Properties predicted by machine learning for materials that may not exist (not calculations).

[an ML model of the study of adsorption in HSE06+D4 (starting from r2SCAN+rVV10's structures)] orthorhombic Bi4SnCa4 in Cmce, (001) slab: ΔE_C* (HSE06+D4) = 4.14 eV
[ML-r²SCAN] orthorhombic SnSrSi2 in Pnma (remark: without LO-TO splitting): top zone-centre optical mode = 389 cm^-1
[ML-r²SCAN] monoclinic CoFe3Rh in P2_1/m: ΔH_f = -0.12 eV per atom
[ML-r2SCAN+rVV10] ZrZnGe2 in I4/mmm: compression modulus = 112 GPa
[ML-r2SCAN+rVV10 with HSE06 band edges] hexagonal BN(0001)/cubic SrO(100) heterointerface, fit 2: valence band offset of BN with respect to SrO = -2.00 eV
[ML-r²SCAN] CuAl3O5 in P-3m1: electron band mass = 0.72 m_0
[ML-r²SCAN] orthorhombic SnGaAu2 in Pmmn, (001) slab: WF = 4.42 eV
[ML-r²SCAN] triclinic Ga8W6Mg3Mn in P1: modulus of rigidity = 74 GPa